ML estimates for materials that may not exist.

When PdGaInO6 (P4/n) (at 300 K) is calculated with ML-r2SCAN, the heat capacity weighted anharmonic linewidth percent of frequency is 1.9.